Estimates for ideal, clean interfaces

{"compound": "diniobium carbide (100)/magnesium silicon nitride (100)", "method": "ML-estimated r2SCAN+rVV10", "remark": "this method failed a lab check: work of separation", "work per unit area to separate the interface into two free surfaces [J/m²]": 3.2}
{"compound": "interface between aluminum(001) and yttrium orthoaluminate (001)", "method": "ML-estimated r2SCAN+rVV10", "remark": "this method failed a lab check: a work of adhesion's change between two substrates", "reversible work per unit area to separate the interface into two free surfaces [J/m²]": 1.45}
{"compound": "NdGa2(10-11)/tin(110)", "method": "ML-estimated r2SCAN+rVV10", "work per unit area to separate the interface into two free surfaces [J/m²]": 1.62}
{"compound": "Co2FeAl(110)/lanthanum oxybromide (001)", "method": "ML-estimated r2SCAN+rVV10", "remark": "this method failed a lab check: work of separation", "work per unit area to separate the interface into two free surfaces [J/m²]": 0.36}
{"compound": "vanadium(110)/wurtzite copper(I) iodide (11-20)", "method": "ML-estimated r2SCAN+rVV10", "remark": "this method failed a lab check: work of separation", "work per unit area to separate the interface into two free surfaces [J/m²]": 1.82}
{"compound": "R-3 ZnPdF6(0001) on R-3c NaNO3(0001)", "method": "ML-estimated r2SCAN+rVV10", "work per unit area to separate the interface into two free surfaces [J/m²]": 0.53}
{"compound": "Co2FeAl(110)/Y3Ge4(001)", "method": "ML-estimated r2SCAN+rVV10", "work per unit area to separate the interface into two free surfaces [J/m²]": 2.68}
{"compound": "SRO(010)/zinc monoantimonide (100)", "method": "ML-estimated r2SCAN+rVV10", "remark": "this method failed a lab check: work of separation", "work per unit area to separate the interface into two free surfaces [J/m²]": 1.35}